crystal	space group	system	method	remark	ΔE$_f$(q = +1) with the Fermi energy at the VBM [eV]
PZT 75/25	P1, #1	Nb on the Zr site, at the chemical potential limit most favorable to the defect	ML-r2SCAN with HSE06 band edges	further charges may be stable	-1.76